Estimated by a model fitted to DFT

At the ML-estimated r2SCAN+rVV10 level, MoN(10-11) covered by Pt3Si(10-1) shows a work of separation of 3.37 J m-2.